ML estimates for known or invented materials (not simulated directly):

LaCdGaHg$_2$O$_5$ in I$\bar{4}$; ML-r2SCAN shifted to the HSE06 gap; real part of the refractive index for E ∥ c at 589 nm 2.45
LuAsO4 in P3121; ML-r2SCAN shifted to the HSE06 gap; real part of the refractive index for E ∥ c at 589 nm 1.81
Cs2VIBr5 in Imm2; ML-r2SCAN+U+rVV10 shifted to the HSE06 gap; real part of the refractive index for E ∥ c at 589 nm 2.28
ordered Zr$_{0.5}$Ti$_{0.5}$S$_2$ in P2/m; ML-r2SCAN+rVV10 shifted to the HSE06 gap; real part of the refractive index for E ∥ c at 589 nm 3.58
BaSi$_6$N$_8$ in Imm2; ML-r2SCAN shifted to the HSE06 gap; real part of the refractive index for E ∥ c at 589 nm 2.11
MnIBr in P3m1; ML-r2SCAN+rVV10 shifted to the HSE06 gap; real part of the refractive index for E ∥ c at 589 nm 2.09
Li4CdI5 in R3m; ML-r2SCAN+rVV10 shifted to the HSE06 gap; real part of the refractive index for E ∥ c at 589 nm 1.97
RbAsCl6 in R-3; ML-r2SCAN shifted to the HSE06 gap; real part of the refractive index for E ∥ c at 589 nm 2.02
ZnCoCl$_4$ in C222$_1$; ML-r2SCAN+U+rVV10 shifted to the HSE06 gap; real part of the refractive index for E ∥ c at 589 nm 1.78
Ba$_5$Hf$_3$F$_{22}$ in P2$_1$2$_1$2; ML-r2SCAN shifted to the HSE06 gap; real part of the refractive index for E ∥ c at 589 nm 1.55
Ag$_2$NpPuI$_6$ in R3; ML-r2SCAN+rVV10 shifted to the HSE06 gap; real part of the refractive index for E ∥ c at 589 nm 2.24
PuU$_2$Tc$_4$Pb$_2$O$_{18}$ in I$\bar{4}$c2; ML-r2SCAN+U shifted to the HSE06 gap; real part of the refractive index for E ∥ c at 589 nm 2.86